Approximate values: calculated results with some random noise added.

The approximate LDA (VASP, on a learned potential's structure) E_seg per defect for the Σ3 twist (110) copper grain boundary with an impurity C atom occupying interstice 1 is -0.6 eV.
The approximate r²SCAN (Ansatz, on a learned potential's structure, mesh ang: 32) result for the E_seg per defect of a Σ17(410) grain boundary in Cu, second form, with C in hole 2 is -0.75 eV.
We consider a (10-12) grain boundary in Ru with O in hole 1, for which the approximate DFT (r2SCAN) E_seg per defect is about -2.42 eV.
For reference, the approximate DFT (r2SCAN) E_seg per defect for a (11-22) grain boundary in Ru with interstitial S at site 1 is -0.99 eV.
Q: What is the approximate r²SCAN (VASP, on a learned potential's structure, cutoff ev: 450, mesh ang: 32) E_seg per defect for a Σ5 (310) boundary in copper containing a substitutional oxygen impurity at the expanded site? A: about -0.74 eV.
The predicted E_seg per defect for the Ru (10-13) grain boundary (structure 2) with substitutional S at the loose site, using approximate r²SCAN (Ansatz, relaxing), is about -1.29 eV.
For Ir Σ3(111) with B_i at GB site 1, the approximate DFT (r2SCAN) E_seg per defect is about -0.4 eV.
Within the approximate LDA (VASP) approximation, the E_seg per defect for the Co Σ19(331) GB with C substituting for Co at the open site takes the value about -0.26 eV.
Density functional theory with approximate r²SCAN (VASP, on a learned potential's structure, cutoff ev: 450, mesh ang: 32) puts the E_seg per defect for a Σ13(510) grain boundary in Cu, second form, with its tight atom taken out at about -1.3 eV.
For a (11-21) GB in Ru with S occupying interstitial sites 1 and 2 and substituting for Ru at both the expanded and compressed sites, we find the approximate r²SCAN (VASP, on a learned potential's structure, cutoff ev: 450, mesh ang: 32, semicore: True) E_seg per defect to be -1.82 eV.
The short answer is that the approximate DFT (r2SCAN) E_seg per defect for the Co Σ9(221) GB with interstitial N at site 1 is about -0.51 eV.
For the second structural variant of the Σ9(114) W boundary with Cl segregated to the spacious substitutional site, approximate HSE06 (Ansatz, on a learned potential's structure, coarse mesh) gives the E_seg per defect as about -2.6 eV.
The short answer is that the approximate r²SCAN (VASP, on a learned potential's structure, coarse mesh) E_seg per defect for a Σ9(221) grain boundary in Cu with C at interstitial site 1, O at the loose substitutional site and S at the tight substitutional site is -1.00 eV.
Next is a (11-23) grain boundary in Ru with C in hole 2 and its roomy atom taken out and O for its tight atom, where approximate DFT (r2SCAN) puts the E_seg per defect at -1.59 eV.
Our approximate r²SCAN (VASP, on a learned potential's structure, mesh ang: 32) estimate of the E_seg per defect for the Σ5(310) grain boundary of Mo doped interstitially with C at site 1 is -2.6 eV.
In approximate r²SCAN (Ansatz, on a learned potential's structure, mesh ang: 45), the E_seg per defect associated with a Σ11(113) grain boundary in Cu with its tight atom taken out, in a 2-fold cell is about 0.0 eV.
